| formula | functional | remark | gravimetric density [g/cm3] |
|---|---|---|---|
| amorphous In38Si36Sn26 oxide | ML-r2SCAN+rVV10 | a learned potential made the glass | 5.15 |